Values estimated by a neural network for materials that may not exist.

1. ZnNbF6 (space group P-1): ML-r2SCAN and r2SCAN+rVV10 electronic contribution to the dielectric constant 2.45
2. Ti2GeO5 (space group Pca21), (010) slab: ML-r2SCAN+U surface formation energy 0.29 J/m^2
3. ZnO(11-20)/Sr2PdO3(001) junction: ML-r2SCAN+rVV10 with HSE06 band edges VBO (ZnO − Sr2PdO3) -0.73 eV
4. TlHgAsO3 (space group P21): ML-r2SCAN+rVV10 estimated band gap Eg 2.61 eV
5. ZnPtS2 (space group P42/mmc), Li_i: ML-r2SCAN+rVV10 with HSE06 band edges (remark: further charges may be stable) charge-state transition level (+/0) referenced to the VBM 1.79 eV
6. C8H14CuO12 (space group P21), F_O, in the growth limit that most favours this defect: ML-r2SCAN with HSE06 band edges (remark: further charges may be stable) ΔHf (EF = E_VBM + Eg/2) 1.47 eV
7. SnTbAgTe3 (space group Cmcm): ML-r2SCAN+rVV10 (remark: 4f levels left out) estimated band gap Eg 0.74 eV
8. Ag2MgGeS4 (space group I-42m), Sb on Ge's site, in the growth that favours it most: ML-r2SCAN with HSE06 band edges (remark: further charges may be stable) ΔHf (EF = E_VBM + Eg/2) 1.05 eV
9. VMnNi2 (space group P4/mmm), (111) surface: ML-RPBE RPBE Ead(OH) -0.94 eV
10. amorphous Zn66Sb34 oxide: ML-DFT (r2SCAN) (remark: a learned potential made the glass) DC dielectric constant 14.5
11. TaRhB (space group Cmcm), (111) slab: ML-DFT (r2SCAN) hydrogen adsorption energy calculated with the r²SCAN functional -0.72 eV
12. melt-quenched amorphous Zr0.74Fe0.17Hf0.09: ML-DFT (r2SCAN) (remark: a learned potential made the glass; the modulus is about 15% above a fully relaxed glass's) elastic modulus 66 GPa
13. AsCrSe3 (space group P21/m), absolute temperature 300 K: ML-r2SCAN+rVV10 monoisotopic lattice thermal conductivity 5.1 W m-1 K-1
14. Ta3Mo3C (space group P4/nmm): ML-DFT (r2SCAN) bulk modulus B 263 GPa
15. Ti host with V solute at T = 500 K: ML-DFT (r2SCAN) free energy change per solute atom on segregation from the bulk to grain boundaries -0.24 eV
16. HfSi(110)/HfW2(110): ML-r2SCAN+rVV10 (remark: this method failed a lab check) interface separation energy 4.54 J/m^2
17. glassy Si0.72La0.28O1.86: ML-DFT (r2SCAN) (remark: a learned potential made the glass) estimated band gap including tail states 4.53 eV
18. YRhGa (space group P-62m): ML-DFT (r2SCAN) plasma frequency ωp 3.46 eV
19. Al host with Pd solute at T = 750 K: ML-DFT (r2SCAN) free energy change per solute atom on segregation from the bulk to grain boundaries -0.37 eV
20. GaSb(100)/orthorhombic BaTiO3(100) junction: ML-r2SCAN+rVV10 with HSE06 band edges VBO (GaSb − BaTiO3) 3.50 eV
21. 4H-SiC channel with an a-Dy0.7La0.3O1.5 dielectric: ML-r2SCAN with hybrid band edges (remark: a learned potential made the glass; this method failed a lab check; 4f levels left out) ΔEc (barrier for electrons) -0.14 eV
22. amorphous Si66B23Mo11 oxide: ML-r2SCAN+rVV10 (remark: a learned potential made the glass) elastic modulus 50.7 GPa
23. glassy SiAlOxNy (Si:Al = 93:7, O:N = 94:6): ML-DFT (r2SCAN) (remark: a learned potential made the glass) form. energy -2.78 eV/atom
24. Cd2Zn3S5 (space group R3m), Ga_Zn: ML-r2SCAN+rVV10 with HSE06 band edges (remark: further charges may be stable) acceptor ionization energy (0/−) 2.52 eV